Surrogate-model predictions

According to ML-r2SCAN+rVV10, cubic LaMg(100) on TiO2(101) (I41/amd) (remark: this method failed a lab check: work of separation) has a W_sep of 2.2 J/m^2. According to ML-r2SCAN+rVV10, cubic Si(100) on tetragonal Ga2AsP(100) [zincblende (110)] has a W_sep of 1.7 J/m^2. According to ML-r2SCAN+rVV10, cubic NbO(100) on hexagonal WN(0001) has a W_sep of 5.3 J/m^2. According to ML-r2SCAN+rVV10, Im-3m Nb(100) on Fm-3m MgSe(100) (remark: this method failed a lab check: work of separation) has a W_sep of 1.7 J/m^2. According to ML-r2SCAN+rVV10, P-3m1 Ti2O(10-10) on Pm-3m MgPd(110) has a W_sep of 3.1 J/m^2. At the ML-r2SCAN+rVV10 level, CaF2-type NiSi2(110) on tetragonal BaSrTi2O6(100) [perovskite (110)] (remark: this method failed a lab check: work of separation) shows a W_sep of 1.8 J/m^2. According to ML-r2SCAN+rVV10, hexagonal Ta4AlC3(0001) on cubic YbHg(100) has a W_sep of 2.9 J/m^2. At the ML-r2SCAN+rVV10 level, cubic TiRu(100) on monoclinic Ta2O5(110) (remark: this method failed a lab check: work of separation) shows a W_sep of 2.8 J/m^2.